Properties predicted by machine learning for real and hypothetical materials (not first-principles results):

At the ML-RPBE level, a (10-11) slab of rhombohedral B6CdO12Ra2 (R-3, No. 148) shows a DFT-RPBE adsorption energy E_ads of N of 2.95 eV.
According to ML-RPBE, a (001) slab of orthorhombic Au2LaSr (Amm2, No. 38) has a DFT-RPBE adsorption energy E_ads of H of -0.30 eV.
According to ML-DFT-r2SCAN, a (10-11) slab of trigonal Al2Si2Ti (P-3m1, No. 164) has a DFT-r2SCAN OH adsorption energy of -1.45 eV.
At the ML-DFT-r2SCAN level, a (0001) slab of hexagonal GeSc2Zn3 (P63/mmc, No. 194) shows a fluorine adsorption energy calculated with the r²SCAN functional of -2.56 eV.
At the ML-RPBE level, a (100) slab of tetragonal KO8W4 (I4/m, No. 87) shows a DFT-RPBE adsorption energy E_ads of Cl of -1.49 eV.
At the ML model of the study of adsorption in HSE06+D4 (starting from r2SCAN's structures) level, a (103) slab of tetragonal Al2NbPt3 (P4/mmm, No. 123) shows an E_ads(H) from HSE06+D4 of -1.01 eV.
At the ML model of the study of adsorption in HSE06+D4 (starting from r2SCAN+rVV10's structures) level, a (001) slab of tetragonal Ba3H2In2O5 (I4/mmm, No. 139) shows an energy of adsorption of CO from the D4-corrected HSE06 hybrid functional of -0.43 eV.
According to ML-RPBE, a (112) slab of orthorhombic BaBiPd2 (Pnma, No. 62) has a RPBE-calculated adsorption energy E_ads for CO of -1.11 eV.
At the ML-RPBE level, a (010) slab of orthorhombic AgO4PSr (Cmcm, No. 63) shows a DFT-RPBE adsorption energy E_ads of H of 0.77 eV.
According to an ML model of the study of adsorption in HSE06+D4 (starting from r2SCAN's structures), a (110) slab of fcc copper has an E_ads(H) from HSE06+D4 of -0.30 eV.
According to an ML model of the study of adsorption in HSE06 (starting from r2SCAN+rVV10's structures), a (100) slab of tetragonal FeGe2Hf (P4/nmm, No. 129) has a HSE06 adsorption energy of S of -2.57 eV.
At the ML-RPBE level, the (100) surface of MgNiSi2 (P21) shows a RPBE-calculated adsorption energy E_ads for CH3 of 0.46 eV.
At the ML model of the study of adsorption in HSE06 (starting from r2SCAN's structures) level, a (211) slab of orthorhombic MgOSb2 (Pmna, No. 53) shows an energy of adsorption of CO from the Heyd–Scuseria–Ernzerhof (HSE06) functional of -0.37 eV.
According to ML-DFT-r2SCAN, the (10-14) surface of Zr3C (P63/mmc) has a fluorine adsorption energy calculated with the r²SCAN functional of -3.31 eV.
At the ML model of the study of adsorption in HSE06+D4 (starting from r2SCAN's structures) level, a (111) slab of face-centered cubic zinc shows an energy of adsorption of NH3 from the D4-corrected HSE06 hybrid functional of -0.45 eV.